Predictions of a model fitted to DFT for known or invented materials (not simulated directly).

PaCeNa2Te4 (P2/m) by ML-r²SCAN+rVV10 => estimated band gap 0.00 eV